Approximate values: calculated results with some random noise added.

In the approximate r2SCAN description of the Hf–N complex (Hf_Ge–N_O) in hexagonal germanium(IV) oxide, the lowest energy found relative to the nearest pair (charge -1, 4.08 Å apart) is about -0.34 eV.
Going by approximate r2SCAN+rVV10 with HSE06 band edges, the valence offset (film less substrate) for CsAuCl₃(001) [I4/mmm] deposited on SiO₂(001) [P4₁2₁2] should be about 3.6 eV.
Note on Mg in place of Ge or Si at the interface of Si0.5Ge0.5 on Ge(001) (1.55×10¹⁴ per cm²) (remark: the alloy is an ordered stand-in): segregation energy (from the interior of Si0.5Ge0.5) with approximate HSE06 is -0.39 eV.
[approximate r2SCAN] The segregation energy (from the interior of InP) for the Mg-for-Al or Mg-for-In substitution at the heterointerface of In₀.₅Al₀.₅As on (001)-oriented InP (0.72×10¹⁴ per cm²) is about -0.1 eV.
Approximate PBE0 | the Sr–Ta complex (Sr_Hf–Ta_Hf) in polar orthorhombic hafnium(IV) oxide (Pca2₁, no. 29) (remark: some electrons of Sr_Hf–Ta_Hf(-6) may be the host's own; Sr_Hf–Ta_Hf(-6) may not be converged; Sr_Hf–Ta_Hf(-7) may not be converged; some electrons of Sr_Hf–Ta_Hf(-7) may be the host's own) | transition level above valence band (-6/-7) | 6.0 eV
The approximate r2SCAN data give the transition level above valence band (+3/+2) for the P–S complex (P_Si–S_C) in 4H-carborundum as 0.9 eV.
If you need the segregation energy (from the interior of Si0.5Ge0.5) for the Si₀.₅Ge₀.₅/Si(111) heterostructure with an interfacial Ge or Si atom replaced by Bi (0.65×10¹⁴ per cm²) (remark: the alloy is an ordered stand-in), approximate r2SCAN gives about -0.1 eV.
The metastable transition level below conduction band (-1/-2) obtained with approximate HSE06 for the P–Y complex (P_Si–Y_Zr) in zirconium(IV) silicate (ZrSiO₄) (I4₁/amd, no. 141) is 0.7 eV.
Approximate r2SCAN | the Cu–F complex (Cu_Zn–F_O) in wurtzite zinc monoxide (P6₃mc, no. 186) | lowest energy found relative to the nearest pair (charge 0, 3.79 Å apart) | about 0.68 eV
The binding energy (positive if they attract) (Fermi level at mid-gap) for the In–Nb complex (In_Sn–Nb_Sn) in tetragonal rutile tin(IV) oxide, according to approximate HSE06, is about 0.6 eV.
Checked the approximate PBE0 metastable transition level above valence band (+3/+2) for the N–H complex (N_O–Hᵢ) in cubic diindium trioxide and got 1.3 eV.
Note on H migration by the interstitial mechanism in BeO (P63mc, wurtzite, charge -1): migration barrier (within the (0 0 1) plane) with approximate HSE06 is about 0.7 eV.
In the case of the Al–In complex (Al_Sn–In_Sn) in cassiterite (tin(IV) oxide), the binding energy (positive if they attract) (Al_Sn(-1) + In_Sn(-1) → Al_Sn–In_Sn(-2)) from approximate r2SCAN is -0.6 eV.
Going by approximate HSE06, the binding energy (positive if they attract) (Al_Zn(+1) + v_Se(0) → Al_Zn–v_Se(+1)) for the Al–vacancy complex (Al_Zn–V_Se) in zinc-blende ZnSe (F4̄3m, no. 216) should be about -0.26 eV.
Using approximate r2SCAN+rVV10, we find that the work of separation for TaN(101̄1) [P6̄2m]/CsPbF₃(100) [Pm3̄m] (remark: this method failed a lab check: work of separation) is 1.54 J/m².
Checked the approximate HSE06 segregation energy (from the interior of Si0.75Ge0.25) for Zn in place of Ge or Si at the interface of Si0.75Ge0.25 on Si(001) (1.69×10¹⁴ per cm²) (remark: the alloy is an ordered stand-in) and got 0.04 eV.
